Properties predicted by machine learning for real and hypothetical materials (not calculations):

| Formula | Method | Result |
|---|---|---|
| GeS(001) grown on AlF3(10-14) | ML-r²SCAN+rVV10 with HSE06 band edges | valence band offset (GeS relative to AlF3) 6.88 eV |
| RbYS2(10-14) grown on GaP(110) | ML-r²SCAN+rVV10 with HSE06 band edges | valence band offset (RbYS2 relative to GaP) -0.90 eV |
| SiO2(101) [P4_12_12] grown on Bi2TeO5(100) | ML-r²SCAN+rVV10 with HSE06 band edges | valence band offset (SiO2 relative to Bi2TeO5) -2.30 eV |
| R-3m CuAlO2(01-12) on P21/c Ag2SiS3(001) | ML-r²SCAN+rVV10 with HSE06 band edges | valence band offset (CuAlO2 relative to Ag2SiS3) 0.01 eV |